Estimates, from a fitted model

The material of interest, HoCoSb, has an ML-estimated phonon thermal conductivity of 3.61 W/(m K).
Using La0.89Fe3.68Ru0.32Sb12.02 (Im-3, cubic)? Its ML-estimated phononic thermal conductivity is 1.25 W/mK.